## amorphous Si59Pb29Al12 oxide
ML-r²SCAN+rVV10 results
remark: a learned potential made the glass
volumetric mass density: 4.28 g/cc

## amorphous Al65Hf26La9 oxide
ML-r²SCAN+rVV10 results
remark: a learned potential made the glass
volumetric mass density: 5.47 g/cc

## amorphous Sb58Ga6Te36
ML-r²SCAN+rVV10 results
remark: a learned potential made the glass
volumetric mass density: 5.97 g/cc

## amorphous Se61Al24Y15 oxide
ML-r²SCAN+rVV10 results
remark: a learned potential made the glass
volumetric mass density: 4.05 g/cc